A fitted model's guesses for known or invented materials (not calculations)

[ML-HSE06] palladium(IV) fluoride [P2/c, monoclinic]: estimated energy gap = 2.9 eV
[ML-HSE06] SrLa2CoO6 [Pna21, orthorhombic]: estimated energy gap = 2.9 eV
[ML-HSE06] SnSi [P2/m, monoclinic]: estimated energy gap = 0.1 eV
[ML-HSE06] Mg21Al2O24 [C2/m, monoclinic]: estimated energy gap = 6.5 eV
[ML-HSE06] Hf3Pt3AsSi2 [P-62m, hexagonal]: estimated energy gap = 0.0 eV
[ML-GW (G₀W₀@r²SCAN)] neodymium orthoantimonate [P21/c, monoclinic] (remark: 4f levels left out): estimated energy gap = 5.2 eV
[ML-HSE06] C15H23NO [C2]: estimated energy gap = 5.2 eV
[ML-HSE06] Li2TiO2F [P-3m1, trigonal]: estimated energy gap = 1.6 eV
[ML-HSE06+D3] SbAs3Te6 [P-31m]: estimated energy gap = 0.4 eV
[ML-HSE06] beta-MnTe2O5: estimated energy gap = 3.0 eV
[ML-HSE06] SrZn5In [P4/mmm]: estimated energy gap = 0.0 eV
[ML-HSE06] C18H14Cl4CuN4O10 [P-1, triclinic]: estimated energy gap = 3.2 eV